crystal & symmetry & system & method & remark & result \\
\hline
GaAsSb (Sb content 25%)–In0.5Al0.5As0.875P0.125 heterointerface, coherently strained to (001)-oriented GaP & - & - & ML-HSE06+SOC & this method failed a lab check & conduction band offset E_c(second layer) − E_c(first layer) -0.21 eV \\
Ga3 Lu1 O6 & Pna2_1 & - & ML-r²SCAN & without LO-TO splitting & highest phonon wavenumber at q = 0 (without LO–TO splitting) 772 cm⁻¹ \\
bilayer TaCoS4 & - & - & ML-r²SCAN+rVV10 & this method failed a lab check & ideal work of separation 0.335 J/m2 \\
AlV7 & R-3m & - & ML-r²SCAN & - & plasma frequency ω_p 3.01 eV \\
(110) Fe3 O8 Rh1 Zn2 surface & P4_332 & from the bulk band edges & ML-HSE & - & ionization potential (IP) 6.33 eV \\
As6 Ge4 Hg1 In4 Sn5 & P-1 & - & ML-HSE & - & estimated VBM–CBM gap 0.03 eV \\
Rb2CO3 & Pnma & interstitial H & ML-DD-RSH-CAM & further charges may be stable & charge-state transition level (-1/0) referenced to the VBM 5.98 eV \\
Ga3Al on amorphous HfSiO4 & - & - & ML-r²SCAN & a learned potential made the glass; this method failed a lab check & eWF 4.11 eV \\
largely disordered Mo3Ca on amorphous Al2O3 & - & - & ML-r²SCAN & a learned potential made the glass & work of separation with slabs frozen at the interface geometry 3.52 J/m2 \\
Ti3WS6 & R-3 & - & ML-rev-vdW-DF2 & - & estimated VBM–CBM gap 0.00 eV \\
Ca1 Li3 O3 & P4_2/mnm & - & ML-r²SCAN & - & ε_∞ 3.32 \\
RuAl(110) on ZnWO4(010) & - & - & ML-r²SCAN+rVV10 with HSE06 band edges & - & electron injection barrier 0.50 eV \\
As1 B2 V1 & Pmma & - & ML-r²SCAN & - & bulk resistivity at room temperature 20.4 μΩ-cm \\
(20-3) Ag6 Br1 I5 surface & Cm & - & ML-r²SCAN+rVV10 & - & surface energy per unit area 0.21 J/m2 \\
FeV63N64 & Fm-3m & (111) surface & ML-r²SCAN & - & surface energy per unit area 2.37 J/m2 \\
Ag1 Fe8 Mo1 O7 S7 & P2_1/m & - & ML-r²SCAN+U and HSE06 & - & total (electronic + ionic) dielectric constant 12.7 \\
C3 Cr15 Mn10 N15 Si2 & R3m & - & ML-r²SCAN & - & bulk elastic modulus 205 GPa \\
AlRu3 & Pm-3n & - & ML-r²SCAN, quasi-harmonic to first order & - & mean linear thermal expansion coefficient at room temperature from r2SCAN 7.7 ppm/K \\
hexagonal Zn(0001) contact on tetragonal PbTiO3(100) & - & - & ML-r²SCAN+rVV10 with HSE06 band edges & this method failed a lab check & electron injection barrier 0.49 eV \\
BaSi contact on β-Ga2O3(100) & - & - & ML-r²SCAN & - & γ_int -2.60 J/m2 \\
cubic Mo(110) contact on monoclinic ZrO2(11-1) & - & - & ML-r²SCAN+rVV10 with HSE06 band edges & this method failed a lab check & electron injection barrier 1.28 eV \\
a-SbTeSe (atomic ratio Sb:Te:Se = 6:49:45) & - & - & ML-r²SCAN+rVV10 & a learned potential made the glass & formation energy relative to the pure elements 0.07 eV atom⁻¹ \\
(20-21) Gd1 N3 Ti2 surface & P-3m1 & - & ML-r²SCAN & - & WF 2.44 eV \\
ordered SrTe0.2S0.8 & C2/m & - & ML-r²SCAN+rVV10 & without LO-TO splitting & highest phonon wavenumber at q = 0 (without LO–TO splitting) 243 cm⁻¹ \\
GaAs–AlAsP (P content 81.25%) heterointerface, coherently strained to (001)-oriented InP & - & - & ML-HSE06+SOC & this method failed a lab check & valence band offset E_v(first layer) − E_v(second layer) 0.74 eV \\
amorphous SiO₂-Li₂O-Al₂O₃ (molar ratio 78:17.1:4.9) & - & - & ML-r²SCAN+rVV10 & a learned potential made the glass & formation energy relative to the pure elements -2.90 eV atom⁻¹ \\
Sc30Ru2Pt3Rh4Au6 & R3m & - & ML-r²SCAN & - & estimated VBM–CBM gap 0.00 eV \\
trigonal HfTe2(0001)/tetragonal Rb2CaH4(001) stack & - & - & ML-r²SCAN+rVV10 & this method failed a lab check & work of separation W_sep 0.22 J/m2 \\
B1 Li2 Pd6 & P4/mmm & - & ML-r²SCAN & - & bulk elastic modulus 131 GPa \\
Y2Au contact on Si(111) & - & - & ML-r²SCAN & - & γ_int -0.21 J/m2 \\
Sn(101)/1L-MoSSe (S side down) contact & - & - & ML-r²SCAN+rVV10 & - & unrelaxed interfacial cleavage energy 0.41 J/m2 \\
Sr0.5Ca0.5SnO3–KNbO3 heterointerface, coherently strained to (001)-oriented PrScO3 & - & - & an ML model of a dielectric-dependent hybrid+SOC & this method failed a lab check & conduction band offset E_c(second layer) − E_c(first layer) -0.90 eV \\